Estimated by a model fitted to DFT

ML-predicted r2SCAN+rVV10 gives BaPd(010) (Cmcm) grown on Rb2ZnCl4(010) (Pnma) (remark: this method failed a lab check: work of separation) a W_sep of 0.2 J m-2.

ML-predicted r2SCAN+rVV10 predicts that I-4 Ni3P(110) on P4/mmm BaNb4O6(100) has a W_sep of 2.7 J m-2.

ML-predicted r2SCAN+rVV10 gives Ga2AsP(100) (P-4m2) [zincblende (110)] grown on Cu2ZnGeS4(110) (I-42m) a W_sep of 0.9 J m-2.

ML-predicted r2SCAN+rVV10 gives Immm V3B4(001) on P63/mmc Dy(0001) a W_sep of 3.6 J m-2.